{"compound": "PbBi₂O₅", "space_group": "Pnma", "method": "ML-r2SCAN", "bulk elastic modulus [GPa]": 68}
{"compound": "AgPdNbO₄", "space_group": "Cc", "method": "ML-r2SCAN", "bulk elastic modulus [GPa]": 124}
{"compound": "WAs₂O₈", "space_group": "P2₁2₁2", "method": "ML-r2SCAN+rVV10", "bulk elastic modulus [GPa]": 43.5}
{"compound": "ZrPdZnAl", "space_group": "F4̄3m", "method": "ML-r2SCAN", "bulk elastic modulus [GPa]": 139}
{"compound": "Mg₈TaSbN₅", "space_group": "P6₃/mmc", "method": "ML-r2SCAN", "bulk elastic modulus [GPa]": 100}
{"compound": "Zr16Zn3InBi8", "space_group": "Pm", "method": "ML-r2SCAN+rVV10", "bulk elastic modulus [GPa]": 110}
{"compound": "Co2Ga3Ce6", "space_group": "R-3m", "method": "ML-r2SCAN", "bulk elastic modulus [GPa]": 58}
{"compound": "LaAuInGe2", "space_group": "Imm2", "method": "ML-r2SCAN", "bulk elastic modulus [GPa]": 78}